An Al dopant on a Si site (Al_Si) in 9R perovskite BaSiO3 was studied in ML-HSE06 hybrid DFT (remark: further charges may be stable), where its (0/-) defect level above the top of the valence band equals 0.38 eV.